{"formula": "VGeSi", "sg": "#153", "xc": "ML-DFT (r2SCAN)", "bulk modulus [GPa]": 166}
{"formula": "ScYSe3", "sg": "Pnma", "xc": "ML-r²SCAN+rVV10", "mh [m0]": 0.51}
{"formula": "a-Ga15Si4As29Te52 (at.%)", "xc": "ML-hybrid DFT (HSE06)", "remark": "a learned potential made the glass", "estimated gap without tail states [eV]": 1.47}
{"formula": "Ag3MgF5", "sg": "#140", "xc": "ML-DFT (r2SCAN)", "conduction-band effective mass [m0]": 0.51}
{"formula": "a-Hf0.86Sc0.14O1.707N0.148", "xc": "ML-DFT (r2SCAN)", "remark": "a learned potential made the glass", "static dielectric constant ε0": 20.4}
{"formula": "Mo(110) on CaSnO3(001) (orthorhombic perovskite structure)", "xc": "ML-r²SCAN+rVV10", "remark": "this method failed a lab check", "work of separation W_sep [J/m2]": 3.22}
{"formula": "WSe2 monolayer/Ni(111)", "xc": "ML-r²SCAN+rVV10 with HSE06 band edges", "remark": "this method failed a lab check", "Schottky barrier Φn [eV]": 0.83}
{"formula": "La0.5Y0.5Al0.5Ga0.5O3/LaAlO3 heterojunction, (001) orientation, at the in-plane lattice constant of BiScO3", "xc": "an ML model of a dielectric-dependent hybrid + spin-orbit coupling", "remark": "this method failed a lab check", "conduction band step from La0.5Y0.5Al0.5Ga0.5O3 to LaAlO3 [eV]": -0.98}
{"formula": "ScB2(0001) [P6/mmm] on ZrO2(101) [P42/nmc]", "xc": "ML-r²SCAN+rVV10 with HSE06 band edges", "remark": "this method failed a lab check", "Schottky barrier Φn [eV]": 0.92}
{"formula": "Sc3Ga2AsO10", "sg": "#14", "xc": "ML-DFT (r2SCAN)", "estimated bandgap energy [eV]": 3.71}
{"formula": "β-Al0.75In0.5Ga0.75O3/β-(AlxGa1−x)2O3 (x = 0.125) heterojunction, (001) orientation, at the in-plane lattice constant of β-In0.25Ga1.75O3", "xc": "an ML model of a dielectric-dependent hybrid + spin-orbit coupling", "remark": "this method failed a lab check", "valence band step from β-Al0.25Ga1.75O3 to β-Al0.75In0.5Ga0.75O3 [eV]": 0.01}
{"formula": "Ca2Ti3O8", "sg": "I-43m", "xc": "ML-r²SCAN+rVV10", "conduction-band effective mass [m0]": 2.28}
{"formula": "amorphous Co62Ga28Sr10", "xc": "ML-DFT (r2SCAN)", "remark": "a learned potential made the glass; the modulus is about 15% above a fully relaxed glass's", "E [GPa]": 88}
{"formula": "K2P3", "sg": "#69", "xc": "ML-hybrid DFT (HSE06)", "estimated bandgap energy [eV]": 1.32}
{"formula": "LaRuB2", "sg": "Cmcm", "case": "(010) surface", "xc": "ML-DFT (r2SCAN)", "surface energy γ [J/m2]": 1.24}
{"formula": "La2MnAl3Pd11Pt4", "sg": "#8", "xc": "ML-DFT (r2SCAN)", "bulk modulus [GPa]": 151}
{"formula": "Ac(111) [Fm-3m] on Sc4C3(100) [I-43d]", "xc": "ML-r²SCAN+rVV10 with HSE06 band edges", "remark": "this method failed a lab check", "Schottky barrier Φn [eV]": 0.57}
{"formula": "HgSc2Te4", "sg": "#82", "case": "300 K", "xc": "ML-r²SCAN+rVV10", "isotopically pure lattice thermal conductivity [W/m-K]": 0.84}
{"formula": "La6MnSi3NiTe9 (110) surface", "sg": "#8", "xc": "ML-DFT (r2SCAN)", "surface energy γ [J/m2]": 0.55}
{"formula": "FeAl6O10", "sg": "Cm", "xc": "ML-hybrid DFT (HSE06)", "optical dielectric constant": 3.07}
{"formula": "film of Mo2B on Si(110), with Se segregation", "xc": "ML-DFT (r2SCAN)", "interfacial energy [J/m2]": 1.09}
{"formula": "Ba9SnPb2O12", "sg": "#5", "xc": "ML-r²SCAN, without spin-orbit coupling, over all directions", "conduction-band effective mass [m0]": 1.12}
{"formula": "a-(La2O3)0.527(TiO2)0.473", "xc": "ML-DFT (r2SCAN)", "remark": "a learned potential made the glass", "static dielectric constant ε0": 24.5}
{"formula": "Cs3NbO4", "sg": "#217", "case": "V_O", "xc": "ML-DD-RSH-CAM", "remark": "further charges may be stable", "transition level ε(+/0) measured from the VBM [eV]": 4.99}